Estimates for ideal, clean interfaces

* InSe(0001) [P6̄m2] with a HfSe₃(001) [P2₁/m] overlayer: ML-r2SCAN+rVV10 ideal work of separation 0.2 J/m²
* Bi(011̄2) [R3̄m] with an YPt₃(111) [Pm3̄m] overlayer: ML-r2SCAN+rVV10 ideal work of separation 2 J/m²
* Pb(111) deposited on corundum-type Al₂O₃(0001): ML-r2SCAN+rVV10 (remark: this method failed a lab check: a work of adhesion's change between two substrates) ideal work of separation 0.6 J/m²
* I-42d MgGeAs2(100) on Pbca PdSe2(001): ML-r2SCAN+rVV10 ideal work of separation 0.4 J/m²